| crystal | symmetry | functional | C66 [GPa] |
|---|---|---|---|
| Zr5In4Sn | P4/mmm | ML-r2SCAN | 40.2 |
| C3H12Ga2N2S7 | P21 | ML-r²SCAN+rVV10 | 9.9 |
| monoclinic Lu7ScTa8O32 | C2, #5 | ML-r2SCAN | 73.1 |
| KMgZnF6 | C2/c | ML-r2SCAN | 20.7 |
| monoclinic Cr2MoF8 | C2/m, #12 | ML-r²SCAN+U | 23.1 |
| tetragonal AuAlP2 | I-42d, #122 | ML-r2SCAN | 36.1 |
| tetragonal Hf3Ta5B2 | P4/mbm, #127 | ML-r2SCAN | 87.8 |
| orthorhombic La2ScCrS6 | Fdd2, #43 | ML-r2SCAN | 40.1 |